Surrogate-model predictions

| compound | functional | remark | ideal work of separation (W_sep) [J/m²] |
|---|---|---|---|
| Cu(111)/Cs2TeBr6(111) junction | ML-estimated r2SCAN+rVV10 | this method failed a lab check: work of separation | 0.74 |
| InN(0001)A/K2PdCl6(111) junction | ML-estimated r2SCAN+rVV10 | - | 1.2 |